Compound	Space group	System	Method	Ionization potential [eV]
triclinic ordered GeTe0.875S0.125(-112) surface	P-1	from the bulk band edges	ML-r²SCAN+rVV10	4.72
orthorhombic Cs1 Mo2 O13 P3(001) surface	P212121	from the bulk band edges	ML-r²SCAN+U	7.01
tetragonal Ge20 Si11 Sn1(001) surface	I-42m	from the bulk band edges	ML-DFT (r2SCAN)	4.73
Ca2MoSe3	P-1	(10-1) surface, from the bulk band edges	ML-r²SCAN+rVV10	3.80
triclinic F34 Nb2 Ra3 Rh2 Te3(001) surface	P-1	from the bulk band edges	ML-DFT (r2SCAN)	7.41
V3O5F	P2/m	(001) surface, from the bulk band edges	ML-r²SCAN+U+rVV10	5.95
Sr4W2S5O5	Iba2	(100) surface, from the bulk band edges	ML-hybrid DFT (HSE06)	5.57
trigonal As1 Ca1 O6 Sb1(10-12) surface	P-31c	from the bulk band edges	ML-DFT (r2SCAN)	8.09
P3N5	C2/c	(20-1) surface, from the bulk band edges	ML-hybrid DFT (HSE06)	7.41
monoclinic K1 S2 Sb1(102) surface	C2/c	from the bulk band edges	ML-hybrid DFT (HSE06)	4.64
monoclinic Ge3 Li6 Mg3 O8 S4(10-1) surface	C2/c	from the bulk band edges	ML-DFT (r2SCAN)	5.87
monoclinic Cu1 Ir1 O6 Zn2(011) surface	P21/c	from the bulk band edges	ML-DFT (r2SCAN)	5.73
trigonal Ga2 Ni1 S4(0001) surface	P-3m1	from the bulk band edges	ML-hybrid DFT (HSE06)	5.34
tetragonal Ba1 Cr1 O4(312) surface	I41/amd	from the bulk band edges	ML-hybrid DFT (HSE06)	8.03
orthorhombic F8 Mg2 Sr1 Zn1(010) surface	Cmmm	from the bulk band edges	ML-r²SCAN+U	8.42
monoclinic Ca1 Cd1 O2(11-1) surface	C2/m	from the bulk band edges	ML-DFT (r2SCAN)	4.74